These notes report only estimates from a machine-learned model of what the named methods would give, not calculations or measurements. Some random noise has been added.

Result for interstitial S in the interfacial region of Zr5Ge3/Si(110) (remark: an idealized interface), surrogate r2SCAN level, best-site segregation energy (interface minus semiconductor interior): -1.6 eV.
The binding energy (energy released when two neutral defects form a neutral pair) for the Zr-on-Ge substitution directly beside the Y_Ge substitutional defect in Ge, according to surrogate HSE06, is 2.39 eV.
System: the first-neighbour pair formed by one As atom in place of a host Hf atom and substitutional Be on the Zr site in HfZrO4 (Pc); functional: surrogate HSE06; pair stabilization energy (energy saved by combining two neutral defects into a neutral complex): 4.35 eV.
With the surrogate r2SCAN functional, the separation energy per unit area (after relaxation, impurity kept on the side that minimizes the energy) for an overlayer of In(101) on polar orthorhombic hafnia-type HfO2(100) with Al impurities at 1.3e15 cm⁻² at the buried interface (remark: not checked against measurements) works out to about 0.87 J/m².
Checked the surrogate HSE06 full dissociation energy (cost of separating the cluster into a vacancy and individual dopants, all neutral) for a single SeSV defect in germanium and got 4.71 eV.
At the surrogate HSE06 level, the neutral-pair binding energy (positive when the pair is more stable than its separate neutral parts) for substitutional N and the Cu interstitial on neighbouring sites in Ge (Fd-3m) is 1.6 eV.
The surrogate r2SCAN+rVV10 prediction for the relaxed work of separation (impurity left on the energetically preferred surface) of a layer of Pt(111) on a substrate of rhombohedral oxyfluoride-type YOF(0001) with H at an areal density of 8.1 nm^-2 sandwiched between them (remark: this method failed a lab check: a work of adhesion's change between two substrates) is 0.35 J/m2.
The predicted pairwise binding energy for Hf0.5Zr0.5O2 in hafnia's polar orthorhombic form, with Hf and Zr in alternate (001) planes with N at a site normally held by O sitting right next to Ag at an interstitial site (remark: all defects neutral), using surrogate HSE06, is 4.02 eV.
If surrogate HSE06 is used for the Pd-on-Si substitution in the first coordination shell of an extra Au atom between lattice sites in Si, the resulting binding energy (drop in energy from two distant neutral defects to one neutral pair) is about 2.45 eV.
We report the surrogate r2SCAN segregation energy (best interface site versus semiconductor bulk, negative values favour pile-up) for an interstitial Zr atom at the interface that Si(001) forms with Ta2Ni (relaxed from COD 1524530) (remark: an idealized interface) as -2.5 eV.
The surrogate HSE06 value of the defect binding energy (pair and separate parts all uncharged, positive means bound) for Se occupying one Sb site in the first coordination shell of the In-on-Ga substitution in GaSb (F-43m) is 0.4 eV.
Within the surrogate HSE06 approximation, the trap binding energy (last interstitial only, all species neutral, positive if trapped) for the defect in Si (Fd-3m) made by adding interstitial Na to the Ga4V complex takes the value 1.91 eV.
The surrogate r2SCAN result for the segregation energy per dopant atom of a single Ti interstitial where NiAs2 meets Si(001) (remark: an idealized interface) is -2.0 eV.
The dopant segregation energy obtained with surrogate r2SCAN for one O atom in an interstitial position at the plane of contact between YSb and Ge(001) (remark: an idealized interface) is about -2.5 eV.
Q: What is the surrogate HSE06 neutral complex binding energy for a defect pair in Cu2O with Li occupying one Cu site next to a single S atom replacing O? A: 0.2 eV.
